Estimates for ideal, clean interfaces

Within surrogate r2SCAN+rVV10, hexagonal NbSi2 (10-10)/cubic ErMg (111) is found to have a work of separation of 3.15 J/m².

Within surrogate r2SCAN+rVV10, Fe (110) bonded to NiGe (111) (remark: this method has passed no lab check, and failed one on pairs that react) is found to have a work of separation of 3.42 J/m².

cubic TaN (100)/cubic TiRu (111) was studied in surrogate r2SCAN+rVV10, where its work of separation equals 3.62 J/m².

Within surrogate r2SCAN+rVV10, hexagonal FeSn (0001)/hexagonal Tm (10-10) is found to have a work of separation of 3.02 J/m².

Within surrogate r2SCAN+rVV10, Fe (110) bonded to VB (111) (remark: this method has passed no lab check, and failed one on pairs that react) is found to have a work of separation of 5.09 J/m².

cubic LuRh2 (111)/hexagonal NbSe2 (0001) was studied in surrogate r2SCAN+rVV10, where its work of separation equals 2.41 J/m².

monoclinic TaS3 (10-1)/hexagonal Zr (10-10) was studied in surrogate r2SCAN+rVV10, where its work of separation equals 3.76 J/m².

hexagonal AuSn (10-10)/hexagonal WC (10-11) was studied in surrogate r2SCAN+rVV10, where its work of separation equals 2.45 J/m².

Within surrogate r2SCAN+rVV10, monoclinic TaAs2 (20-1)/trigonal CaCd2Sb2 (10-11) (remark: this method failed a lab check: work of separation) is found to have a work of separation of 0.83 J/m².

cubic ScAs (100)/hexagonal MoS2 (0001) was studied in surrogate r2SCAN+rVV10 (remark: this method failed a lab check: work of separation), where its work of separation equals 0.38 J/m².

hexagonal Cd (0001)/tetragonal CoSn2 (101) was studied in surrogate r2SCAN+rVV10, where its work of separation equals 0.99 J/m².

Within surrogate r2SCAN+rVV10, P6/mmm TaB2(10-11) on R-3 Y6WO12(10-11) (remark: this method failed a lab check: work of separation) is found to have a work of separation of 1.39 J/m².